Task: estimate the ML-r2SCAN+rVV10 result for bilayer NbSe2I2 (remark: this method failed a lab check).
Answer: reversible work of separation per unit interface area 0.232 J m-2

Q: What does ML-DFT-r2SCAN give for Ta2Pd3Se8 (Pbam)?
A: The electronic contribution to the dielectric constant is 12.4.

Task: estimate the ML-DFT-r2SCAN result for Cu₂NaPt₆Rh₃Si₃ (P3̄m1).
Answer: E_form -0.52 eV per atom

Task: estimate the ML-r2SCAN+rVV10 result for amorphous Sn₀.₄₆In₀.₃₇Ge₀.₁₇O₁.₈₁₅ (remark: a learned potential made the glass).
Answer: formation energy relative to the pure elements -1.76 eV per atom